copper (Fm-3m), dilute Ti impurity
functional: ML-DFT (r2SCAN)
heat of solution from its element: 0.26 eV

bcc wolfram, dilute Fe impurity
functional: ML-DFT (r2SCAN)
heat of solution from its element: 0.96 eV

elemental ruthenium (P6<sub>3</sub>/mmc), dilute Al impurity
functional: ML-DFT (r2SCAN)
heat of solution from its element: -0.64 eV

body-centered cubic elemental tantalum, dilute Ga impurity
functional: ML-DFT (r2SCAN)
heat of solution from its element: -0.40 eV

bcc vanadium metal, dilute La impurity
functional: ML-DFT (r2SCAN)
heat of solution from its element: 3.38 eV

columbium (Im-3m), dilute Au impurity
functional: ML-DFT (r2SCAN)
heat of solution from its element: -0.66 eV

elemental tin (I4<sub>1</sub>/amd), dilute Al impurity
functional: ML-DFT (r2SCAN)
heat of solution from its element: 0.38 eV